A fitted model's guesses for known or invented materials.

We ran ML-r2SCAN+rVV10 on orthorhombic CdBeTe2 (space group Pmn2_1) (remark: without LO-TO splitting) and found that its ω_max(Γ) is 472 cm-1.

We ran ML-r2SCAN+rVV10 on rhombohedral CsYbS2 (space group R-3m) (remark: without LO-TO splitting) and found that its ω_max(Γ) is 266 cm-1.